Zr3NiPtIrAl3 (space group P-6) / ML-r2SCAN meta-GGA / formation energy: -0.94 eV atom⁻¹
Cs5Ac9La6Mn10O45 (space group P-3m1) / ML-r2SCAN+U / effective hole mass: 5.4 m_e
InAs0.875Sb0.125/GaP interface on InP(001) / ML-HSE06+SOC (remark: this method failed a lab check) / Ev(InAs0.875Sb0.125) - Ev(GaP): 0.40 eV
yttrium arsenide (110) (space group F-43m) / an ML model of the study of adsorption in HSE06 (starting from r2SCAN's structures) / S adsorption energy (HSE06): -0.95 eV
a-SiO2/(Li,Y)Ox/a-HfO2 (Li:Y = 75:25 in the interlayer) / ML-r2SCAN meta-GGA (remark: a learned potential made the glass; this method failed a lab check; the HfO2 is largely crystalline) / gate threshold voltage shift: -0.757 V
Mg(VO)2(PO4)2 (space group C2/m) / ML-r2SCAN+U / formation energy: -2.64 eV atom⁻¹
Hf9MnAl2Cd2N7 (space group P-4) / ML-r2SCAN meta-GGA / formation energy: -1.30 eV atom⁻¹
InAs with a Nb0.8Si0.2O1.16N0.29 overlayer / ML-r2SCAN with hybrid band edges (remark: a learned potential made the glass; this method failed a lab check) / CBO (barrier for electrons): 1.83 eV
Mg3MnBr8 (space group R-3m) / ML-r2SCAN+U / estimated bandgap energy: 4.10 eV
Fe(110) on top of MoSi2(001) (molybdenum disilicide structure) / ML-r2SCAN+rVV10 (remark: this method failed a lab check) / work of separation (WoS): 4.28 J/m^2
Al2Sn2O7 (space group Fd-3m) / ML-r2SCAN meta-GGA (remark: without LO-TO splitting) / highest Γ-point phonon frequency: 816 1/cm
melt-quenched amorphous Si0.71Hf0.29O1.854N0.098 / ML-r2SCAN meta-GGA (remark: a learned potential made the glass) / static relative permittivity: 6.65
Cr/ZnO(000-1) metal-semiconductor junction / ML-r2SCAN with HSE06 band edges (remark: this method failed a lab check) / φBn: -0.09 eV
NaTa3O8 (space group Cmcm) / ML-HSE06 hybrid DFT / electronic contribution to the dielectric constant: 3.70
Cs2ZrP2 (space group P-4m2) / ML-r2SCAN+rVV10 / static dielectric constant ε0: 13.8
Bi2Cu2O5 (space group Pna21), interstitial H atom (H_{i}) / an ML model of the study of a defect (r2SCAN+rVV10, against HSE06's band edges) (remark: further charges may be stable) / ΔEf of the defect at midgap under optimal growth conditions for its formation: 0.67 eV
Ni(111)/1L WS2 junction / ML-r2SCAN+rVV10 with HSE06 band edges (remark: this method failed a lab check) / φBn: 0.82 eV
Mg4Te3Se (space group P-43m) / ML-r2SCAN+rVV10 / estimated bandgap energy: 2.81 eV
β-Al1.25Ga0.75O3/β-Al0.75In0.25GaO3 interface on β-Al1.25In0.25Ga0.5O3(−201) / an ML model of a dielectric-dependent hybrid+SOC (remark: this method failed a lab check) / Ec(β-Al0.75In0.25GaO3) - Ec(β-Al1.25Ga0.75O3): -0.54 eV
melt-quenched amorphous As32Ge12Se56 / ML-HSE06 hybrid DFT (remark: a learned potential made the glass) / estimated bandgap energy with band tails omitted: 2.22 eV
Mg6ZrSn (001) (space group Amm2) / ML-r2SCAN meta-GGA / work function Φ: 3.73 eV
amorphous C75H17Al8 at 1.926 g/cm³ / ML-r2SCAN+rVV10 (remark: a learned potential made the glass) / Young's modulus: 157 GPa
ScInTe3 (010) (space group Cmc21), from the bulk band edges / ML-HSE06 hybrid DFT / ionization potential (IP): 5.48 eV
ZnPtF6(01-12) grown on AgAlTe2(101) / ML-r2SCAN+rVV10 with HSE06 band edges / Ev(ZnPtF6) - Ev(AgAlTe2): -3.25 eV